Approximate values: calculated results with some random noise added.

For F$_{\mathrm{i}}$ migration in α-quartz GeO$_{2}$ (q = +1), we find the approximate r²SCAN barrier to migration in the [0 0 1] direction to be about 1.0 eV.
We consider N$_{\mathrm{i}}$ migration in rock-salt MgO (q = -1), for which the approximate r²SCAN migration barrier in all three dimensions is 1.34 eV.
Applied to vacancy-mediated arsenic diffusion on the nitrogen sublattice in wurtzite GaN (q = +1), approximate r²SCAN gives the migration barrier in all three dimensions as 4.49 eV.
With approximate HSE, the barrier to migration in the [0 0 1] direction for La$_{\mathrm{i}}$ migration in α-quartz GeO$_{2}$ (q = +3) is 0.1 eV.
For a system consisting of vacancy-mediated tungsten diffusion on the germanium sublattice in rutile GeO$_{2}$ (q = -2), the approximate r²SCAN barrier to migration in the [0 0 1] direction is about 4.3 eV.
If approximate r²SCAN is used for vacancy-mediated nitrogen diffusion on the oxygen sublattice in rhombohedral AlLaO$_{3}$ (q = +1), the resulting migration barrier in all three dimensions is about 1.42 eV.
Going by approximate r²SCAN, the migration barrier in all three dimensions for Ag migration by the interstitial mechanism in Sc2O3 (Ia-3, bixbyite, charge +1) should be about 1.7 eV.
According to approximate r²SCAN, the migration barrier in the (0 0 1) plane for Cl$_{\mathrm{i}}$ migration in tetragonal SnO (q = +1) equals about 1.37 eV.
As for vacancy-mediated fluorine diffusion on the oxygen sublattice in tetragonal TiSrO$_{3}$ (q = +3) (remark: The guest and the vacancy have formal charges of one sign, so they may repel, and be kept together only by the definition), the migration barrier in all three dimensions with approximate HSE comes out at 0.57 eV.
Based on approximate r²SCAN, the migration barrier in the (0 0 1) plane for Mn$_{\mathrm{i}}$ migration in bulk 2H-WS$_{2}$ (q = +2, unpaired electrons: 5) is estimated at about 1.05 eV.
Approximate HSE | Ti migration by the interstitial mechanism in BN (F-43m, zinc-blende, charge +2) | migration barrier in all three dimensions | 1.3 eV
The approximate r²SCAN migration barrier in all three dimensions for vacancy-mediated gallium diffusion on the cobalt sublattice in hcp Co is 0.74 eV.
The short answer is that the approximate r²SCAN migration barrier in all three dimensions for Si$_{\mathrm{i}}$ migration in zinc-blende BAs (q = +2) (remark: In r2SCAN a form with the displaced host atom further from the guest, or the host further rearranged, lies up to 0.8 eV below the lowest compact form) is about 1.53 eV.
The approximate HSE functional places the migration barrier in the (0 0 1) plane for Au$_{\mathrm{i}}$ migration in bulk 2H-WS$_{2}$ (q = +1) (remark: r2SCAN's barrier changed by -0.10 eV from the smaller supercell to the larger, so it may not be converged in the cell's size) at about 0.1 eV.
Within approximate r²SCAN, the migration barrier in the (0 0 1) plane for Al migration by the vacancy mechanism in SiC (P63mc, 4H, on Si's site, paired with a vacancy of Si, charge -1, unpaired electrons: 2) comes to about 4.92 eV.
With exchange and correlation described by approximate r²SCAN, the migration barrier in all three dimensions for Al migration by the vacancy mechanism in Ni (Fm-3m, fcc, on Ni's site, paired with a vacancy of Ni) is 1.49 eV.
In approximate r²SCAN, the barrier to migration in the [0 0 1] direction associated with Ru$_{\mathrm{i}}$ migration in corundum Al$_{2}$O$_{3}$ (q = +2) (remark: At the highest saddle the closed shell isn't the lowest electronic state) is about 5.01 eV.
Approximate r²SCAN | vacancy-mediated sulfur diffusion on the oxygen sublattice in tetragonal SnO (q = +2) | migration barrier in the (0 0 1) plane | 0.89 eV
